Clᵢ in Sn₃GeO₈ [#71] was studied in an ML model of the study of a defect (r2SCAN, against HSE06's band edges, with one trapped carrier's self-interaction removed) (remark: further charges may be stable), where its defect formation energy at mid-gap under the most favorable growth conditions equals 6.08 eV.

Within ML-r2SCAN with HSE06 band edges, As on Si's site in ZnSiAs2 [I-42d] (in the growth that favours it most) (remark: further charges may be stable) is found to have a defect formation energy at mid-gap of 0.92 eV.

Hf_Gd in Gd₂O₃ (gadolinium(III) oxide) [#12] (in the growth that favours it most) was studied in ML-r2SCAN with HSE06 band edges (remark: further charges may be stable), where its defect formation energy at mid-gap equals -1.23 eV.

Within ML-r2SCAN with HSE06 band edges, P_Cd in cadmium silicon diphosphide chalcopyrite (in the growth that favours it most) (remark: further charges may be stable) is found to have a defect formation energy at mid-gap of 2.13 eV.

Within ML-r2SCAN+rVV10 with HSE06 band edges, P_S in WS₂ (tungsten disulphide) [#160] (in the growth that favours it most) (remark: further charges may be stable) is found to have a defect formation energy at mid-gap of 0.36 eV.

Within ML-r2SCAN with HSE06 band edges, Zn_Sc in SrSc₂(TeO₃)₄ [#2] (in the growth that favours it most) (remark: further charges may be stable) is found to have a defect formation energy at mid-gap of 0.03 eV.

Si on Sn's site in Zn2SnSiAs4 [I-4] (in the growth that favours it most) was studied in ML-r2SCAN+rVV10 with HSE06 band edges (remark: further charges may be stable), where its defect formation energy at mid-gap equals 0.04 eV.

Within an ML model of the study of a defect (r2SCAN+rVV10, against HSE06's band edges), interstitial Li in InGaSb2 [P-4m2] (remark: further charges may be stable) is found to have a defect formation energy at mid-gap under the most favorable growth conditions of 0.27 eV.

Zr on As's site in BeCdSi2As4 [I-4] was studied in an ML model of the study of a defect (r2SCAN, against HSE06's band edges) (remark: further charges may be stable), where its defect formation energy at mid-gap under the most favorable growth conditions equals 3.34 eV.

Within ML-r2SCAN with HSE06 band edges, K_Ba in Ba₂ZrTiO₆ [#225] (in the growth that favours it most) (remark: further charges may be stable) is found to have a defect formation energy at mid-gap of -0.05 eV.

Within ML-r2SCAN with HSE06 band edges, Cr_Cu in orthorhombic Cu₃AsS₄ (in the growth that favours it most) (remark: further charges may be stable) is found to have a defect formation energy at mid-gap of 2.11 eV.

Si_Ga in Ga₄Sb₃As [#121] (in the growth that favours it most) was studied in ML-r2SCAN+rVV10 with HSE06 band edges (remark: further charges may be stable), where its defect formation energy at mid-gap equals 0.75 eV.

Within ML-r2SCAN with HSE06 band edges, Gd_Np in K₆NpO₆ [#148] (in the growth that favours it most) (remark: further charges may be stable) is found to have a defect formation energy at mid-gap of 1.24 eV.

Znᵢ in Cu₂Ga₂Te₃S [#5] was studied in an ML model of the study of a defect (r2SCAN+rVV10, against HSE06's band edges) (remark: further charges may be stable), where its defect formation energy at mid-gap under the most favorable growth conditions equals 2.65 eV.

K_Mg in KMgBr₃ [#62] (in the growth that favours it most) was studied in ML-r2SCAN+rVV10 with HSE06 band edges (remark: further charges may be stable), where its defect formation energy at mid-gap equals 0.83 eV.

Within ML-r2SCAN with HSE06 band edges, N_O in Pb₅Ti₅O₁₄ [#1] (in the growth that favours it most) (remark: further charges may be stable) is found to have a defect formation energy at mid-gap of 1.24 eV.

Within ML-r2SCAN with HSE06 band edges, Oᵢ in MgSr₄Au₂O₈ [#139] (in the growth that favours it most) (remark: further charges may be stable) is found to have a defect formation energy at mid-gap of 1.42 eV.

Hᵢ in SnSe (tin(II) selenide) [#63] was studied in an ML model of the study of a defect (r2SCAN+rVV10, against HSE06's band edges) (remark: further charges may be stable), where its defect formation energy at mid-gap under the most favorable growth conditions equals 1.56 eV.

Within ML-r2SCAN with HSE06 band edges, Te_As in BaMg₅As₄ [#164] (in the growth that favours it most) (remark: further charges may be stable) is found to have a defect formation energy at mid-gap of 0.05 eV.

Within ML-r2SCAN with HSE06 band edges, Se_O in La₂Mo₃O₁₂ (lanthanum(III) molybdate) [#60] (in the growth that favours it most) (remark: further charges may be stable) is found to have a defect formation energy at mid-gap of 1.43 eV.

La_Ca in CaH₂P₂O₇ (calcium dihydrogen diphosphate) [#15] (in the growth that favours it most) was studied in ML-r2SCAN with HSE06 band edges (remark: further charges may be stable), where its defect formation energy at mid-gap equals 0.94 eV.

Be on Al's site in Ag2AlBSe4 [I-4] (in the growth that favours it most) was studied in ML-r2SCAN with HSE06 band edges (remark: further charges may be stable), where its defect formation energy at mid-gap equals -0.24 eV.

Oᵢ in CrCO₃ [#194] (in the growth that favours it most) was studied in ML-r2SCAN with HSE06 band edges (remark: further charges may be stable), where its defect formation energy at mid-gap equals 2.02 eV.

Znᵢ in LaSe₂ (lanthanum diselenide) [#14] (in the growth that favours it most) was studied in ML-r2SCAN+rVV10 with HSE06 band edges (remark: further charges may be stable), where its defect formation energy at mid-gap equals 1.91 eV.